Q: What does ML-r2SCAN+rVV10 shifted to the HSE06 gap give for orthorhombic S4Tl2U (space group #55)?
A: The birefringence at 589 nm is 0.51.

Q: What does ML-r2SCAN meta-GGA give for FeCoP2 (space group Pmc21)?
A: The spin polarisation of current is 32 %.